At the ML-r2SCAN, quasi-harmonic to first order level, BaSmAl3O7 [Cmm2] shows a mean linear thermal expansion at 300 K by r2SCAN of 6 10⁻⁶/K.
At the ML-r2SCAN+rVV10 level, bilayer ThZrSe4 (remark: this method failed a lab check) shows a work of separation of 0.28 J/m².
At the ML-DFT-PBEsol level, ZrPdRh2 [Cmcm] shows a shear modulus of 95 GPa.
According to ML-DFT (r2SCAN), SrCdBN2F [Pnma] has a formation energy of -1.6 eV per atom.
At the ML-DFT (r2SCAN) level, a neutral In vacancy in Sr2Pd2In [C2/c] (In-rich) shows a formation energy of 2.3 eV.
According to ML-DFT (r2SCAN), C10H16O2 [C2/c] has an electronic permittivity of 2.5.
According to ML-r2SCAN+rVV10, amorphous Si-Al-B-O (cation ratio Si:Al:B = 83:12:5) (remark: a learned potential made the glass) has a Young's modulus of 68 GPa.
At the ML-DFT (r2SCAN) level, Sc6AgGe3Au2 [P21] shows a shear modulus of 43 GPa.
According to ML-r2SCAN+rVV10, the Ge2Lu2Te3Se2(0001) surface [P-3m1] has an ionization energy of 5.5 eV.
According to ML-hybrid DFT (HSE06), PrOCl [P4/nmm] has an electronic permittivity of 3.9.
According to ML-DFT (r2SCAN), Eu2Mg3In4Po3Pd [P1] has a bulk modulus of 39 GPa.
At the ML-HSE06+SOC level, the AlGaSb (93.75% Al)–CdSe heterointerface, coherently strained to (001)-oriented InSb (remark: this method failed a lab check) shows an electron barrier from the first layer into the second of -1.0 eV.